Learned estimates of DFT results for real and hypothetical materials

With ML-r²SCAN, we obtain for Ca7YPd8 [Pm-3m] a mean linear thermal expansion at 300 K of 16.2 ppm/K.

With ML-r²SCAN, quasi-harmonic to first order, we obtain for Hf8Mo49Ru7 [P2/c] a mean linear thermal expansion at 300 K by r2SCAN of 5.8 10⁻⁶/K.